Values estimated by a neural network for materials that may not exist (not first-principles results):

## trigonal Na11CaMgH15 (P-3)
ML-r2SCAN results
energy of formation: -0.3 eV/atom

## orthorhombic LaNi2Au3 (Imm2)
ML-r2SCAN results
energy of formation: -0.4 eV/atom

## triclinic Cs4Ga2Se5 (P-1)
ML-r²SCAN+rVV10 results
energy of formation: -1.2 eV/atom

## Fe8La2Au3 (P-3m1)
ML-r2SCAN results
energy of formation: -0.1 eV/atom

## monoclinic C8H14O4 (P21/c)
ML-r²SCAN+rVV10 results
energy of formation: -0.4 eV/atom

## Ho3VNi15B3Pd (P63mc)
ML-r2SCAN results
energy of formation: -0.4 eV/atom

## triclinic C20H5F5 (P-1)
ML-r²SCAN+rVV10 results
energy of formation: -0.2 eV/atom

## tetragonal ordered Sr0.2Ca0.8O (I4/m)
ML-r2SCAN results
energy of formation: -3.2 eV/atom